Output of a DFT surrogate for materials that may not exist.

- RuHg4Al5La7 in Cmmm: ML-r2SCAN meta-GGA net magnetic moment 0.001 μB per atom
- Ca2Ge7O16 in R-3: ML-r2SCAN meta-GGA Young's modulus 159 GPa